## MnNi9Ge2 [P4/mmm], (113) surface
ML-r²SCAN results
surface energy σ: 1.97 J m-2

## monoclinic YTi$_2$TaO$_8$ (yttrium titanium tantalum oxide) [C2/m], neutral O monovacancy, O-rich conditions
ML-r²SCAN results
E$_f$: 5.58 eV